crystal	space group	functional	piezoelectric coefficient d33 maximized over crystal orientation [pC/N]
manganese gallium tungsten oxide (MnGaWO6)	P4_2nm	ML-r2SCAN+U and HSE06	1.5
zinc beryllium oxide (Zn2BeO3)	Cmc2_1	ML-DFT (r2SCAN)	6.5
OsSeS	P2_13	ML-DFT (r2SCAN)	0.0
Ag2ScGaSe4	I-4	ML-r2SCAN+rVV10 and r2SCAN	8.5
Ag2In2SiS6	Cc	ML-DFT (r2SCAN)	8.6
Ga5As3S3	Pmm2	ML-DFT (r2SCAN)	3.3
InAlVF6	P312	ML-r2SCAN+U and HSE06	3.5
Mg3CdSe4	P-43m	ML-r2SCAN+rVV10 and r2SCAN	5.7
Li2CoGeS4	Pc	ML-r2SCAN and HSE06	3.4
Hg2Si2As3N	C2	ML-DFT (r2SCAN)	5.1
In2NP	P-4m2	ML-r2SCAN+rVV10 and r2SCAN	1.9
Cs3IrO(CO3)(O2)2	Cm	ML-DFT (r2SCAN)	8.6
magnesium cadmium sulfide (MgCdS2)	P2_12_12	ML-DFT (r2SCAN)	6.4
Al3Co2Ag5Ge5S20	I-4m2	ML-DFT (r2SCAN)	3.7
magnesium hydroxybromide (Mg(OH)Br)	P6_3mc	ML-r2SCAN+rVV10 and r2SCAN	14.7
MgRuSiO5	Cc	ML-DFT (r2SCAN)	9.6
zinc cadmium oxide (ZnCdO2)	I-42d	ML-r2SCAN+rVV10 and r2SCAN	14.2
ZnGaAlTeSe3	P1	ML-r2SCAN+rVV10 and r2SCAN	1.7
ZnCdS2	P3m1	ML-r2SCAN+rVV10 and r2SCAN	6.5
KCaAlP2Se7	C2	ML-r2SCAN+rVV10 and r2SCAN	7.4
Ti7Co3GeO18	I4mm	ML-r2SCAN+U and HSE06	2.0
Mg4Se3S	R3m	ML-DFT (r2SCAN)	6.1
MgHfSiO5	Cc	ML-DFT (r2SCAN)	7.9